Machine-learning estimates.

Within ML-r2SCAN, Al₂La₄Si₇Ti₄ (Imm2) is found to have an estimated band gap of 0.0 eV.

NaCuPt12SeO (I4/mmm) was studied in ML-r2SCAN, where its estimated band gap equals 0.0 eV.

F₃GeLi (R3̄) was studied in ML-r2SCAN+rVV10, where its estimated band gap equals 4.5 eV.

Be₄Ge₁₀Nb₂Zn (R3̄m) was studied in ML-r2SCAN, where its estimated band gap equals 0.0 eV.

CIr₆Ta₂ (Fm3̄m) was studied in ML-r2SCAN, where its estimated band gap equals 0.0 eV.

Within ML-r2SCAN, Bi₃Cu₂Mg₂ (C2/m) is found to have an estimated band gap of 0.0 eV.

Within ML-r2SCAN, Sc₂SiZr (Cmcm) is found to have an estimated band gap of 0.0 eV.

CsMoNbO₆Sr (Pmmm) was studied in ML-optB86b-vdW, where its estimated band gap equals 0.0 eV.

CGaZr (P6₃/mmc) was studied in ML-r2SCAN, where its estimated band gap equals 0.0 eV.

Within ML-r2SCAN+rVV10, CsS₄TlW (P2₁/m) is found to have an estimated band gap of 2.3 eV.

Within ML-r2SCAN+rVV10, As₂Se₃Zn₆ (I4̄m2) is found to have an estimated band gap of 0.7 eV.

Within ML-r2SCAN, CeGe₂Ir₆P₂Si₂Sr₂ (I4/mmm) is found to have an estimated band gap of 0.0 eV.